Estimated by a model fitted to DFT

Compound, Symmetry, System, Method, Migration barrier [eV]
ZnSe, -, "interstitial arsenic diffusion, singly negative", ML-estimated HSE, 0.69
LaAlO3, R-3c, "Ta migration by the interstitial mechanism, rhombohedral, charge +1", ML-predicted HSE, 1.51
3C-SiC, F-43m, "interstitial phosphorus diffusion, singly negative", ML-predicted r²SCAN, 1.59
Y2O3, Ia-3, "vanadium migration by the interstitial mechanism, bixbyite, charge +5", surrogate r²SCAN, 1.88
GeO2, P42/mnm, "Sr migration by the vacancy mechanism, rutile, on Ge's site, paired with a vacancy of Ge, charge -6", ML-r²SCAN, 2.65
ZrO2, P42/nmc, "S migration by the vacancy mechanism, tetragonal, on O's site, paired with a vacancy of O, charge 0", ML-predicted HSE, 2.88
GaP, F-43m, "Ru migration by the interstitial mechanism, zinc-blende, charge +1", estimated r²SCAN, 0.82
Al2O3, R-3c, "Te migration by the vacancy mechanism, corundum, on O's site, paired with a vacancy of O, charge -2", ML-predicted r²SCAN, 5.42